Read every value below as a machine-learned estimate of what the stated method would give, not as a calculation or measurement. Some random noise has been added.

Next is one Au atom in an interstitial position at the interface of Ge(111) with an overlayer of Ru (hcp) (remark: an idealized interface), where surrogate r2SCAN puts the best-site segregation energy at -2.5 eV.
Method: surrogate r2SCAN; property: segregation energy (energy change on moving the dopant from inside the semiconductor to its most stable interface site); structure: In at a site normally held by Si at the HfC/SiGe(001) interface (remark: an idealized interface); value: -1.1 eV.
In surrogate r2SCAN, the best-site segregation energy associated with a single Cu interstitial at the boundary between Si(001) and a film of amorphous Al2O3 (remark: an idealized interface; a learned potential made the glass) is -0.7 eV.
For the V3B2/Si(111) heterointerface hosting the N interstitial (remark: an idealized interface), we find the surrogate r2SCAN solute segregation energy (energy with the dopant at its preferred interface site less that with it in the semiconductor) to be -1.8 eV.
Note on In at a site normally held by Si in the interfacial region of amorphous Al0.6Si0.4O1.7/Si(001) (remark: an idealized interface; a learned potential made the glass): bulk-to-interface segregation energy with surrogate r2SCAN is -0.17 eV.
For the minimum segregation energy (interface minus semiconductor interior, at the most favourable site) of the Hf5Ge3/Ge(111) heterointerface hosting interstitial W (remark: an idealized interface), surrogate r2SCAN yields about -4.0 eV.
Density functional theory with surrogate r2SCAN puts the segregation energy (final minus initial energy as the dopant leaves the semiconductor interior for the best interface site) for an extra Ta atom between lattice sites at the ZrMo2/Si(111) interface (remark: an idealized interface) at -2.5 eV.
The predicted best-site segregation energy (interface minus semiconductor interior) for Se on the Si sublattice at the junction of Nb4N5 (relaxed from COD 1539323) and Si(001) (remark: an idealized interface), using surrogate r2SCAN, is about -1.7 eV.
The value we adopt for the surrogate r2SCAN energy of segregation (dopant at the optimal interface site minus dopant in the semiconductor) of Zn at a site normally held by Ge at the interface between Ru2Si and Ge(110) (remark: an idealized interface) is about -1.3 eV.
The surrogate r2SCAN interfacial segregation energy for interstitial W at the interface of SiGe(110) with an overlayer of NbSi2 (remark: an idealized interface) is about -3.4 eV.
Within the surrogate r2SCAN approximation, the interfacial segregation energy for amorphous TiO2 on Si(001) with one N atom in an interstitial position at the interface (remark: an idealized interface; a learned potential made the glass) takes the value -1.3 eV.
Modelling Be on a host lattice site at the boundary between SiGe(110) and a film of Ca (remark: an idealized interface) with surrogate r2SCAN, one finds that the energy of segregation (dopant at the optimal interface site minus dopant in the semiconductor) is -0.7 eV.
The surrogate r2SCAN result for the best-site segregation energy of an interface between Lu (hcp) and Si(110) containing one B atom in place of a host Si atom (remark: an idealized interface) is -0.9 eV.
For the interface segregation energy (lowest-energy interface site minus semiconductor bulk site) of substitutional C on the Si site at the junction of La and Si(110) (remark: an idealized interface), surrogate r2SCAN yields -1.4 eV.
Within the surrogate r2SCAN approximation, the dopant segregation energy for the IrGe/SiGe(110) interface with the P_Si substitutional defect (remark: an idealized interface) takes the value -1.3 eV.
